Estimates, from a fitted model

# ML-estimated band gap [eV]
RbErZnSe3 2.5
Ba2Ce6NiO12 2.7
In1.01Cu0.9Se2.1 1.0
K0.13Na0.87Cl 8.3
orthorhombic B0.3PSi0.7 (#36) 1.8
Ca10B3I3O13 5.4
K3Cs6InSb4 0.9
SrYSi4P7 1.5
Bi2O2.09Se0.91 1.0
As4Pb7Se13 0.8
R3m Na3Al6BrO10 5.9
Cs3In2I9 2.3
CsLiZnW2O8 4.4
CaPb3I8 2.7
La6Zr2Ge3Se19 1.2
LaTlTe2 1.3
KBaCO3F 6.3
In2B(AsO4)3 4.2
Sr3Ca2Zn7P8 1.5
Ge0.6TePb0.4 0.47
MgS2Se 2.1
Rb1.95Cs0.05VCuS4 1.8
Ga1.9K0.04S2.96 3.0
CdCuFO 2.5
ZnInGaS4 3.2
TlSb0.9Sc0.1Te2 0.33
Ga3As2.44P0.56 1.7
Pb0.58Cd0.42I2 2.7
Li6AsO5Cl 5.7
Si0.89Ge0.11 1.0
Bi0.25Sm0.75B3O6 4.5
Li2B3P0.02Sb0.98O8 4.8